Machine-learning estimates, not calculations

{"compound": "fcc Cu(111)/rhombohedral TlBiS2(10-11)", "method": "ML-predicted r2SCAN+rVV10", "remark": "this method failed a lab check: work of separation", "interfacial work of separation [J m-2]": 1.3}
{"compound": "cubic ZrRh3(110)/CrSi2-type TaGe2(10-10)", "method": "ML-predicted r2SCAN+rVV10", "interfacial work of separation [J m-2]": 4.4}
{"compound": "hexagonal Ru7B3(0001)/rhombohedral Bi4Se3(0001)", "method": "ML-predicted r2SCAN+rVV10", "interfacial work of separation [J m-2]": 2.6}
{"compound": "Fm-3m Cu(111) on R32 Ni3Se2(10-11)", "method": "ML-predicted r2SCAN+rVV10", "interfacial work of separation [J m-2]": 1.8}
{"compound": "Pmmn CuTe(001) on P-62m Pd2Si(10-10)", "method": "ML-predicted r2SCAN+rVV10", "interfacial work of separation [J m-2]": 0.9}
{"compound": "YOF(0001)–Cu(111) interface", "method": "ML-predicted r2SCAN+rVV10", "remark": "this method failed a lab check: a work of adhesion's change between two substrates", "interfacial work of separation [J m-2]": 0.5}
{"compound": "hexagonal Mg(0001)/CsCl-type TiTc(110)", "method": "ML-predicted r2SCAN+rVV10", "interfacial work of separation [J m-2]": 2.6}
{"compound": "3C-Ag(110)/grossite CaAl4O7(110)", "method": "ML-predicted r2SCAN+rVV10", "remark": "this method failed a lab check: work of separation", "interfacial work of separation [J m-2]": 1.1}
{"compound": "Pm-3n Nb3Te(110) on F-43m BN(110)", "method": "ML-predicted r2SCAN+rVV10", "remark": "this method failed a lab check: work of separation", "interfacial work of separation [J m-2]": 2.4}
{"compound": "HfGeO4(001)–CoAl(110) interface", "method": "ML-predicted r2SCAN+rVV10", "remark": "this method failed a lab check: a work of adhesion's change between two substrates", "interfacial work of separation [J m-2]": 1.6}
{"compound": "Fm-3m Co2FeSi(100) on Pm-3m AuZn(100)", "method": "ML-predicted r2SCAN+rVV10", "interfacial work of separation [J m-2]": 3.4}
{"compound": "P-6m2 MoP(0001) on I-4 Zr3Te(101)", "method": "ML-predicted r2SCAN+rVV10", "interfacial work of separation [J m-2]": 3.6}
{"compound": "cubic MgSe(100)/tetragonal BaWO4(112)", "method": "ML-predicted r2SCAN+rVV10", "interfacial work of separation [J m-2]": 0.7}
{"compound": "Fd-3m TiW(111) [bcc (111)] on Fm-3m Co2FeAl(111)", "method": "ML-predicted r2SCAN+rVV10", "interfacial work of separation [J m-2]": 5}
{"compound": "hexagonal Zr(0001)/rhombohedral PtTe(0001)", "method": "ML-predicted r2SCAN+rVV10", "interfacial work of separation [J m-2]": 2.4}
{"compound": "cubic Sc3InN(110)/cubic KCl(110)", "method": "ML-predicted r2SCAN+rVV10", "remark": "this method failed a lab check: work of separation", "interfacial work of separation [J m-2]": 0.9}
{"compound": "ZrC(001)–Au(111) interface", "method": "ML-predicted r2SCAN+rVV10", "remark": "this method has passed no lab check, and failed one on pairs that react", "interfacial work of separation [J m-2]": 2}
{"compound": "B2 LiTl(110)/cubic Ca3SnO(110)", "method": "ML-predicted r2SCAN+rVV10", "remark": "this method failed a lab check: work of separation", "interfacial work of separation [J m-2]": 0.9}
{"compound": "orthorhombic Ru2Si(010)/hexagonal TaB2(10-11)", "method": "ML-predicted r2SCAN+rVV10", "interfacial work of separation [J m-2]": 3.9}
{"compound": "fcc Cu(111)/B3 AlSb(111)A", "method": "ML-predicted r2SCAN+rVV10", "remark": "this method failed a lab check: work of separation", "interfacial work of separation [J m-2]": 1.8}
{"compound": "CuAu-I-type MnPt(101)/tetragonal MnF2(101)", "method": "ML-predicted r2SCAN+rVV10", "remark": "this method failed a lab check: work of separation", "interfacial work of separation [J m-2]": 1.3}
{"compound": "cubic TbHg(110)/half-Heusler LiAlSi(110)", "method": "ML-predicted r2SCAN+rVV10", "remark": "this method failed a lab check: work of separation", "interfacial work of separation [J m-2]": 1.7}
{"compound": "CuAu-I-type MnPt(001)/tetragonal Zr3Ge(100)", "method": "ML-predicted r2SCAN+rVV10", "interfacial work of separation [J m-2]": 3.7}
{"compound": "bct In(101)/orthorhombic Ba2ZnBi2(110)", "method": "ML-predicted r2SCAN+rVV10", "remark": "this method failed a lab check: work of separation", "interfacial work of separation [J m-2]": 0.8}